Q: What does ML-r2SCAN give for hexagonal TiMoB<sub>4</sub> (P6/mmm)?
A: The ω<sub>p</sub> is 6.66 eV.

Q: What does ML-r2SCAN with HSE06 band edges give for interstitial O in triclinic Ag<sub>4</sub>Mo<sub>2</sub>W<sub>2</sub>S<sub>7</sub>O<sub>7</sub> (P-1) (remark: further charges may be stable)?
A: The (1+/0) level relative to the valence band maximum is 0.26 eV.

Task: estimate the ML-r2SCAN result for amorphous Al59Se27Ta14 oxide (remark: a learned potential made the glass).
Answer: formation energy per atom (ΔE<sub>f</sub>) -2.69 eV/atom

Q: What does ML-r2SCAN, quasi-harmonic to first order give for cubic Cu<sub>2</sub>Ag<sub>6</sub>Zn<sub>3</sub>Si<sub>2</sub> (P-43m)?
A: The average linear CTE at 300 K (r2SCAN) is 21.5 ppm/°C.